Estimates for ideal, clean interfaces

- C2/m CuAl(001) on Pnnm OsP2(101): ML-estimated r2SCAN+rVV10 (remark: this method failed a lab check: work of separation) ideal work of separation 2.58 J/m^2
- R-3m LiPb(10-11) on I-4 BPO4(100): ML-estimated r2SCAN+rVV10 (remark: this method failed a lab check: work of separation) ideal work of separation 0.87 J/m^2